Task: estimate the ML-r2SCAN meta-GGA result for MnTa2GeO8 (space group C2).
Answer: G-modulus 82 GPa